These calculated values have been blurred a little, so none is exact

baddeleyite-type HfO2, F in an interstitial position paired with Sn on the Hf site (F_i–Sn_Hf) by approximate HSE (remark: Sn_Hf–F_i(+1) can rearrange into a lower defect; Sn_Hf–F_i(+1) is lower with its parts further apart; Sn_Hf–F_i can rearrange into a lower defect; F_i(+1) can rearrange into a lower defect; F_i can rearrange into a lower defect) => Eb for Fermi level at the host's own trapped hole's level (energy released on pairing) 0.02 eV
sapphire (Al2O3), Zn on the Al site paired with N on the O site (ZnAl–NO) by approximate HSE => Eb for (N_O–Zn_Al)′ formed from N_O^× + Zn_Al′ (energy released on pairing) 0.07 eV
monoclinic ZrO2, Cl on the O site paired with C on the O site (ClO–CO) by approximate HSE (remark: a level of C_O–Cl_O may be missing) => Eb for (C_O–Cl_O)′ formed from C_O′′ + Cl_O^• (energy released on pairing) 0.68 eV
wurtzite GaN, S on the N site paired with Ca on the Ga site (SN–CaGa) by approximate HSE => Eb for neutral defects (energy released on pairing) 2.58 eV